Values estimated by a neural network for real and hypothetical materials.

At the ML-HSE level, rhombohedral Ba3Pr3TiTe8 (R-3m, No. 166) (remark: 4f levels left out) shows an estimated E_g (with SOC) of 0.81 eV. According to ML-r²SCAN, tetragonal PuPd2Si2 (I4/mmm, No. 139) has an average volume per atom of 17.3 Å3/atom.